| crystal | symmetry | system | method | remark | result |
|---|---|---|---|---|---|
| P4mm BaTiO3(110) with a P4/mmm FePt(001) overlayer | - | - | ML-r2SCAN+rVV10 with HSE06 band edges | this method failed a lab check | Schottky barrier Φn 0.1 eV |
| Pm-3m TmMg(100) on Pnma LaAsTe(001) | - | - | ML-r2SCAN+rVV10 with HSE06 band edges | this method failed a lab check; 4f levels left out | Schottky barrier Φn -0.1 eV |
| GaSnWOx glass (Ga:Sn:W = 52:41:7) | - | - | ML-r2SCAN | a learned potential made the glass | DC dielectric constant 13 |
| tetragonal ordered Sn0.1Ge0.4Si0.5 | #82 | temperature: 300 | ML-r2SCAN | - | r2SCAN-BTE orientationally averaged lattice thermal conductivity at 300 K in the isotopically pure limit 54 W/mK |
| Co2InLa | Pmmn | - | ML-HSE06 | - | estimated E_gap 0.0 eV |
| tetragonal Pb3S4Zr9 | #129 | - | ML-r2SCAN+rVV10 | - | formation energy per atom -1.1 eV per atom |
| InP0.8125As0.1875/In0.1875Al0.8125As0.5625Sb0.4375 interface on InP(001) | - | - | ML-HSE06 + spin-orbit coupling | this method failed a lab check | conduction band lineup (second layer measured from the first layer) 0.8 eV |
| amorphous Sm0.7Zn0.3O1.35 on 4H-SiC | - | - | ML-r2SCAN with hybrid band edges | a learned potential made the glass; this method failed a lab check; 4f levels left out | electron injection barrier -0.6 eV |
| cubic AsBa16O15(110) surface | #229 | - | ML-RPBE | - | energy of adsorption of CH3 (GGA-RPBE) 0.6 eV |
| Ga–Ge–As–S glass (8 at.% Ga, 33 at.% Ge, 20 at.% As and 39 at.% S) | - | - | ML-r2SCAN with HSE06's shift | a learned potential made the glass; this method failed a lab check | estimated Tauc gap energy ET 1.0 eV |
| BiOCl monolayer on a Sc(0001) electrode | - | - | ML-r2SCAN+rVV10 with HSE06 band edges | this method failed a lab check | Schottky barrier Φn 0.4 eV |
| CuAlO2 | R-3m | Ir on Al's site, in the growth that favours it most | ML-r2SCAN with HSE06 band edges | further charges may be stable | defect formation energy at mid-gap 1.2 eV |
| HgCd3Se4 | Pmn21 | Li on Cd's site | ML-HSE06 | further charges may be stable | transition level ε(0/−1) measured from the VBM 0.0 eV |
| In3Si2Ag2Pt2Au3 | Immm | - | ML-r2SCAN | - | modulus of rigidity (G) 28 GPa |
| Fm-3m CsF(100) on F-43m GaAs(100) | - | - | ML-r2SCAN+rVV10 with HSE06 band edges | - | valence band lineup (film measured from the substrate) -4.6 eV |
| monolayer h-BN on Mo(111) | - | - | ML-r2SCAN+rVV10 with HSE06 band edges | this method failed a lab check | Schottky barrier Φn 1.9 eV |
| tetragonal CoLiMn2O8Zn2 | #96 | - | ML-r2SCAN+U and HSE06 | - | static k value 11 |
| AlHfTaOx glass (Al:Hf:Ta = 57:34:9) | - | - | ML-r2SCAN with HSE06's shift | a learned potential made the glass; this method failed a lab check | estimated Tauc gap energy ET 5.2 eV |
| tetragonal LiMg8Sc2(001) surface | #139 | - | ML-r2SCAN | - | γ_surf 0.8 J m⁻² |
| monoclinic O12S8Sc3V5Y2 | #6 | - | ML-r2SCAN | - | r2SCAN high-frequency relative permittivity 6.3 |
| cubic Bi2MgTe4 | #227 | - | ML-r2SCAN | - | bulk modulus B0 38 GPa |
| Ir(111) on LaOBr(001) (matlockite structure) | - | - | ML-r2SCAN+rVV10 | this method failed a lab check | interface separation energy 0.4 J m⁻² |
| ScCu4P2 | P42/mnm | (110) surface | ML-RPBE | - | energy of adsorption of CO (GGA-RPBE) -0.9 eV |
| orthorhombic GaO3Y | #62 | neutral Ga monovacancy (V_Ga), gallium chemical potential at its upper limit | ML-r2SCAN | - | E_form 9.5 eV |